The numbers that follow are not calculations or measurements: all are machine-learned estimates of what the specified method would give. Some random noise has been added.

The short answer is that the ML-estimated r2SCAN+rVV10 relaxed film-substrate work of separation for Cu(001) deposited over 1.9 boron atoms per square nanometre on N-terminated TaN(0001) (tungsten carbide structure) (remark: this method has passed no lab check, and failed one on pairs that react) is 2.6 J m⁻².
For B on Ge's site next to Sn on Ge's site in diamond-cubic Ge (Fd-3m), the E_bind (energy cost of separating the pair) for neutral pair from neutral constituents at the ML-estimated HSE level of theory is 0.2 eV.
System: the Sn_Si substitutional defect where Pd2Ge meets SiGe(100) (remark: an idealized interface); functional: ML-estimated r²SCAN; best-site segregation energy: about -0.5 eV.
The E_bind for neutral defects (positive means attraction) that ML-estimated HSE assigns to the B_{Ge}-Cu_{i} complex in diamond-cubic germanium is about 0.8 eV.
If ML-estimated r²SCAN is used for the F_i defect located at the Si(100)/CoAl boundary (remark: an idealized interface), the resulting segregation energy (dopant energy at the best interface site minus that inside the semiconductor) is -2.8 eV.
Based on ML-estimated r²SCAN, the bulk-to-interface segregation energy for oxygen at an interstitial site at the Ge(111) face beneath a layer of TiSi (FeB type) (remark: an idealized interface) is estimated at -1.17 eV.
This section concerns substitutional germanium on the Si site at an interface site in the CoSi (FeSi type)/Si(111) stack (remark: an idealized interface), whose segregation energy (dopant energy at the best interface site minus that inside the semiconductor) in ML-estimated r²SCAN is 0.16 eV.
ML-estimated r²SCAN | a single zinc atom replacing Si at the interface between In and SiGe(100) (remark: an idealized interface) | interfacial segregation energy | about -0.5 eV
The incremental binding energy (separate cluster and interstitial minus the combined complex, all neutral) obtained with ML-estimated HSE for a vacancy decorated with three As on adjacent substitutional sites in diamond cubic Si after capturing a single titanium interstitial is 2.0 eV.
For a La vacancy next to a substitutional Li impurity at the La site (V(La)–Li(La)) in A-La2O3, the binding energy (energy released on pairing) for neutral pair from neutral constituents expected from ML-estimated HSE is -0.71 eV.
The E_bind (neutral defects, > 0 is attractive) obtained with ML-estimated HSE for a vacancy of Zr next to Ta on Zr's site in monoclinic ZrO2 (P21/c) is about 3.51 eV.
Estimated segregation energy (final minus initial energy as the dopant leaves the semiconductor interior for the best interface site) for the Hf3Si2/Si(111) heterointerface hosting the As_Si substitutional defect (remark: an idealized interface) (ML-estimated r²SCAN): -0.7 eV.
Based on ML-estimated r2SCAN+rVV10, the separation energy per unit area (after relaxation, impurity kept on the side that minimizes the energy) for the Pt(001)/O-terminated PdCoO2(0001) (delafossite structure) junction incorporating 6.1 atoms/nm² of oxygen (remark: this method has passed no lab check, and failed one on pairs that react) is estimated at 0.87 J m⁻².
